Estimated by a model fitted to DFT

| crystal | theory | remark | result |
|---|---|---|---|
| orthorhombic potassium aurate (011)/tetragonal bismuth oxytelluride (101) stack | ML-estimated r²SCAN+rVV10 | - | work of interfacial separation 0.6 J/m^2 |
| orthorhombic YGe(001)/trigonal Ti$_3$O(0001) stack | ML-estimated r²SCAN+rVV10 | - | work of interfacial separation 2.7 J/m^2 |
| lanthanum(001)/indium oxide (0001) (corundum structure) stack | ML-estimated r²SCAN+rVV10 | this method failed a lab check: a work of adhesion's change between two substrates | work of separation (WoS) 3.2 J/m^2 |
| RuAl(110) on SrMoO3(110) (cubic perovskite structure) | ML-estimated r²SCAN+rVV10 | this method has passed no lab check, and failed one on pairs that react | work of separation (WoS) 2.1 J/m^2 |
| Pnma PbBi2S4(001) on R-3m Ba2NF(10-14) | ML-estimated r²SCAN+rVV10 | - | work of interfacial separation 1 J/m^2 |
| rhombohedral bismuth(0001)/orthorhombic tin monosulfide (100) stack | ML-estimated r²SCAN+rVV10 | this method failed a lab check: work of separation | work of interfacial separation 0.4 J/m^2 |
| D03 triiron silicide (111)/cubic germanium(111) stack | ML-estimated r²SCAN+rVV10 | this method failed a lab check: work of separation | work of interfacial separation 3.2 J/m^2 |
| orthorhombic Y$_3$Ge$_5$(011)/orthorhombic SRO(010) stack | ML-estimated r²SCAN+rVV10 | - | work of interfacial separation 3.3 J/m^2 |
| trigonal tantalum hemicarbide (0001)/tetragonal TiAlN$_2$(001) [rock salt (100)] stack | ML-estimated r²SCAN+rVV10 | - | work of interfacial separation 3 J/m^2 |
| tetragonal magnesium fluoride (110)/trigonal erbium oxyselenide (0001) stack | ML-estimated r²SCAN+rVV10 | - | work of interfacial separation 0.9 J/m^2 |
| tetragonal Mn$_2$Au(001)/tetragonal barium peroxide (001) stack | ML-estimated r²SCAN+rVV10 | this method failed a lab check: work of separation | work of interfacial separation 3.4 J/m^2 |
| cubic nickel monoaluminide (110)/cubic niobium-germanium(100) stack | ML-estimated r²SCAN+rVV10 | - | work of interfacial separation 3.3 J/m^2 |
| B2 VTc(110)/tetragonal Mo$_5$Ge$_3$(110) stack | ML-estimated r²SCAN+rVV10 | - | work of interfacial separation 4.9 J/m^2 |
| hexagonal hafnium diboride (11-20)/monoclinic lanthanum disilicate (001) stack | ML-estimated r²SCAN+rVV10 | this method failed a lab check: work of separation | work of interfacial separation 1.7 J/m^2 |
| strontium(001)/Si-terminated titanium silicon carbide (0001) (312 MAX structure) stack | ML-estimated r²SCAN+rVV10 | this method has passed no lab check, and failed one on pairs that react | work of separation (WoS) 2.2 J/m^2 |
| tetragonal magnesium silicon arsenide (101)/tetragonal silver gallium sulfide (101) stack | ML-estimated r²SCAN+rVV10 | - | work of interfacial separation 0.9 J/m^2 |
| fcc aluminum(111)/cubic ceria(111) stack | ML-estimated r²SCAN+rVV10 | this method failed a lab check: work of separation | work of interfacial separation 1.7 J/m^2 |
| Fm-3m Au(111) on R-3m TlSbTe2(0001) | ML-estimated r²SCAN+rVV10 | this method failed a lab check: work of separation | work of interfacial separation 0.7 J/m^2 |
| cubic LaNi$_2$(100)/anti-Ruddlesden-Popper Ca$_4$P$_2$O(001) stack | ML-estimated r²SCAN+rVV10 | this method failed a lab check: work of separation | work of interfacial separation 1.5 J/m^2 |
| I4/m Zr5Te4(100) on P21/m Ir4Si5(001) | ML-estimated r²SCAN+rVV10 | - | work of interfacial separation 1.4 J/m^2 |
| WC-type molybdenum phosphide (0001)/cubic cadmium sulfide (111)A stack | ML-estimated r²SCAN+rVV10 | this method failed a lab check: work of separation | work of interfacial separation 2.4 J/m^2 |
| cubic hafnium nitride (100)/cubic ScNiBi(110) stack | ML-estimated r²SCAN+rVV10 | this method failed a lab check: work of separation | work of interfacial separation 1.7 J/m^2 |
| trigonal Ni$_2$In$_3$(01-11)/orthorhombic scandium monogermanide (010) stack | ML-estimated r²SCAN+rVV10 | - | work of interfacial separation 1.7 J/m^2 |
| tetragonal Nb$_5$Se$_4$(110)/1T-PdTe$_2$(0001) stack | ML-estimated r²SCAN+rVV10 | - | work of interfacial separation 0.7 J/m^2 |